Surrogate-model predictions

formula	functional	remark	ideal work of separation [J/m²]
Rh (111)/GaN (11−20)	estimated r2SCAN+rVV10	this method failed its lab check	2.43
I4/mmm Mn2Au(001) on Pm-3m YbPd(111)	estimated r2SCAN+rVV10	-	2.7
film of β-Mn-type Mo$_{3}$Al$_{2}$C (110) on orthorhombic antiperovskite Sr$_{3}$SiO (001)	estimated r2SCAN+rVV10	this method failed a lab check: work of separation	1.98
film of ZrSi2-type HfGe$_{2}$ (010) on tetragonal WSi$_{2}$ (110)	estimated r2SCAN+rVV10	-	3.32
Pt$_{3}$Sn (111)/CaF$_{2}$ (110)	estimated r2SCAN+rVV10	this method failed a lab check: a work of adhesion's change between two substrates	0.57
film of cubic Fe (100) on hexagonal LaGa$_{2}$ (10-12)	estimated r2SCAN+rVV10	-	2.76
film of β-Mo$_{2}$N (001) on tetragonal GeO$_{2}$ (100)	estimated r2SCAN+rVV10	this method failed a lab check: work of separation	2.19
film of hexagonal MoN (10-10) on tetragonal SrS$_{2}$ (112)	estimated r2SCAN+rVV10	this method failed a lab check: work of separation	1.2
P63/mmc Dy(10-11) on P63/mmc BN(0001)	estimated r2SCAN+rVV10	this method failed a lab check: work of separation	0.82
film of orthorhombic HfSi$_{2}$ (021) on fcc Pt (111)	estimated r2SCAN+rVV10	-	4.56
film of β-Mo$_{2}$N (101) on γ′-Cu$_{3}$Al (100)	estimated r2SCAN+rVV10	-	3.9
R-3c Ga2O3(01-12) on Pmc21 AlGaN2(100) [wurtzite (11-20)]	estimated r2SCAN+rVV10	-	3.64